Properties predicted by machine learning (not simulated directly)

ML-r²SCAN run on Mg2Sc3CrS8 [R-3m] finished: compression modulus = 78 GPa
ML-r²SCAN run on Ag6 Nb6 O9 Si2 [P4/nmm] finished: compression modulus = 174 GPa